Calculated results with some random noise added

formula  symmetry  case  theory  remark  association energy (> 0 is attractive) for N$_{O}^{+4}$ + Cu$_{i}^{+2}$ → (N$_{O}$–Cu$_{i}$)$^{+6}$ [eV]
monoclinic HfO$_{2}$  P2$_{1}$/c, #14  N$_{O}$-Cu$_{i}$ associate  approximate hybrid DFT (HSE06)  the host may rearrange around N_O–Cu_i(+6); N_O–Cu_i(+6) may not be converged  -1.43